Estimates from a network trained on simulations for real and hypothetical materials

Crystal; Method; Interfacial dipole [eV]
NdSe (100) deposited on Th₃P₄ (110); ML-r2SCAN+rVV10; -1.24